# ML estimates for real and hypothetical materials

AlAs/Ga$_{0.0625}$In$_{0.9375}$P interface, coherently strained to (001)-oriented GaAs by ML-HSE06 + SOC (remark: this method failed a lab check) → CBO (second layer relative to the first layer) -0.29 eV
Ga$_{0.5}$Al$_{0.5}$Sb/In$_{0.6875}$Al$_{0.0625}$Ga$_{0.25}$As$_{0.75}$Sb$_{0.25}$ interface, coherently strained to (001)-oriented GaAs by ML-HSE06 + SOC (remark: this method failed a lab check) → CBO (second layer relative to the first layer) -0.38 eV
InAs/In$_{0.25}$Al$_{0.75}$As$_{0.75}$Sb$_{0.25}$ interface, coherently strained to (001)-oriented GaSb by ML-HSE06 + SOC (remark: this method failed a lab check) → CBO (second layer relative to the first layer) 0.99 eV
AlAs/Sn$_{0.03125}$Si$_{0.96875}$ interface, coherently strained to (001)-oriented Si$_{0.5}$Ge$_{0.5}$ by ML-HSE06 + SOC (remark: this method failed a lab check) → CBO (second layer relative to the first layer) -0.39 eV
Ga$_{0.125}$Al$_{0.875}$As/Ga$_{0.4375}$Al$_{0.5625}$As interface, coherently strained to (001)-oriented GaAs by ML-HSE06 + SOC (remark: this method failed a lab check) → CBO (second layer relative to the first layer) 0.18 eV
Sn$_{0.0625}$Ge$_{0.9375}$/ZnSe$_{0.625}$S$_{0.375}$ interface, coherently strained to (001)-oriented Si$_{0.75}$Ge$_{0.25}$ by ML-HSE06 + SOC (remark: this method failed a lab check) → CBO (second layer relative to the first layer) 0.09 eV
Zn$_{0.5625}$Mg$_{0.4375}$S$_{0.125}$Se$_{0.875}$/GaP$_{0.5625}$As$_{0.4375}$ interface, coherently strained to (001)-oriented GaAs by ML-HSE06 + SOC (remark: this method failed a lab check) → CBO (second layer relative to the first layer) 0.05 eV
Hg$_{0.125}$Cd$_{0.875}$S$_{0.625}$Se$_{0.375}$/InSb$_{0.375}$P$_{0.625}$ interface, coherently strained to (001)-oriented GaSb by ML-HSE06 + SOC (remark: this method failed a lab check) → CBO (second layer relative to the first layer) 0.20 eV